formula	symmetry	theory	predicted electronic band gap [eV]
SrAlBi2	R-3m	ML-HSE06	0.00
KAg3Zn2I8	P-43m	ML-HSE06	3.21
monoclinic Ba2TeH14C6S5	C2	ML-HSE06	3.14
monoclinic Mn2H3ICu2N4S	C2/c	ML-HSE06	1.77
orthorhombic BeZn3S4	Pmn21	ML-HSE06	4.07
monoclinic BNbO4	P2/c	ML-PBE0	5.25
Sn6H14O	C2/m	ML-HSE06	2.95
hexagonal Na4Zn3V3O12Cl	P63	ML-HSEsol	5.24
triclinic Bi2S6O21	P-1	ML-GW (G0W0 from r²SCAN)	7.40
orthorhombic Ge3Sb2O9	Pma2	ML-HSE06	4.31
orthorhombic NaPbMgInSe4	Imma	ML-HSE06	0.06
orthorhombic Co3V2O8	Cmc21	ML-HSE06	3.28
triclinic Na4SiO4	P-1	ML-HSE06	5.04
orthorhombic YSc7W8O36	Ima2	ML-HSE06	4.84
hexagonal CdSiO3	P63/mmc	ML-HSE06	3.74
triclinic H5C7Cl5O4	P1	ML-HSE06	4.65
monoclinic KBiV2O7	P21/c	ML-HSE06	4.09
orthorhombic Sr3SnO	Pnma	ML-HSE06	0.53
K4FeTe3	P213	ML-HSE06	2.56
C10H15N3OS	P-1	ML-HSE06	4.00
rhombohedral Mn3N2	R-3c	ML-HSE06	0.00
tetragonal La2Pd2S5	P42/m	ML-HSE06	1.70
orthorhombic Cs6AsGe8	Fmm2	ML-HSE06	1.13
monoclinic Cs2MgCaCl6	C2/m	ML-HSE06	6.72
monoclinic Cs3Tl3Bi2Rh2S6O30	C2/c	ML-HSE06	2.66
triclinic Tl3Fe2Cl8	P-1	ML-HSE06	0.14
tetragonal V2Te8Br5Cl5	P4/n	ML-HSE06	1.71
monoclinic Na2Mg2S3	C2/m	ML-HSE06	3.65
trigonal HfGeBr6	P-31c	ML-HSE06	3.62
orthorhombic V2YMn2O7	Cmcm	ML-HSE06	2.07
La8O10(O2)F2	C2/m	ML-HSE06	4.75
orthorhombic Ba2HgTeS2	Pnma	ML-HSE06	1.93